According to ML-HSE06, EuGe3Mg3 [Cmcm] has a predicted band gap Eg of 0.00 eV.
According to ML-HSE06, Cu2MoPd9 [Cmmm] has a predicted band gap Eg of 0.00 eV.
According to ML-HSE06, Bi2CaO6Si [Cmc21] has a predicted band gap Eg of 3.99 eV.
At the ML-HSE06 level, HgNpSnCl6 [P312] shows a predicted band gap Eg of 1.59 eV.
According to ML-HSE06, F6FrMo [P-1] has a predicted band gap Eg of 2.10 eV.
According to ML-HSE06, CuCrHfS4 [P2] has a predicted band gap Eg of 1.53 eV.
At the ML-DD-r²SCANH with spin-orbit coupling level, AgZn2GaS4 [Pmn21] shows a predicted band gap Eg of 3.32 eV.
According to ML-HSE06, Ag3AsF6I2 [C2/m] has a predicted band gap Eg of 2.68 eV.
At the ML-HSE06 level, Ba2O6RuTb [P21/c] (remark: 4f levels left out) shows a predicted band gap Eg of 2.26 eV.
At the ML-HSE06 level, Cu3TaS4 (copper tantalum sulfide) [P-43m] shows a predicted band gap Eg of 2.91 eV.
According to ML-HSE06, Au7La3Si4 [C2/m] has a predicted band gap Eg of 0.00 eV.
At the ML-GW (G₀W₀@r²SCAN) level, ThO(CO3) [P-62c] shows a predicted band gap Eg of 7.14 eV.
At the ML-HSE06 level, In2La2O7 [C2/m] shows a predicted band gap Eg of 3.88 eV.
According to ML-HSE06, Co15S32YZn8 [R-3m] has a predicted band gap Eg of 1.63 eV.
At the ML-HSE06 level, AlLiO7Ta2 [R-3m] shows a predicted band gap Eg of 4.79 eV.
At the ML-HSE06 level, Ba3Co2CuO9 [P-3m1] shows a predicted band gap Eg of 0.00 eV.
At the ML-HSE06+D3 level, AgH4Na3 [Pmn21] shows a predicted band gap Eg of 3.52 eV.
At the ML-HSE06 level, C6H10LaN3O11P2 [C2/c] shows a predicted band gap Eg of 5.10 eV.
At the ML-DD-RSH-CAM with spin-orbit coupling level, Ge3P4 [P-43m] shows a predicted band gap Eg of 0.67 eV.
At the ML-HSE06 level, KLiMgOS [P21/m] shows a predicted band gap Eg of 4.37 eV.
At the ML-HSE06 level, CaCrHgBiO6 [Pm] shows a predicted band gap Eg of 2.13 eV.
According to ML-HSE06, CaPdRh2O6 [Cmmm] has a predicted band gap Eg of 0.00 eV.
According to ML-HSE06, LaNd2O12Sc2Sm2Y [R3m] (remark: 4f levels left out) has a predicted band gap Eg of 5.47 eV.
At the ML-HSE06 level, AcLiO8S2 [P-3m1] shows a predicted band gap Eg of 7.39 eV.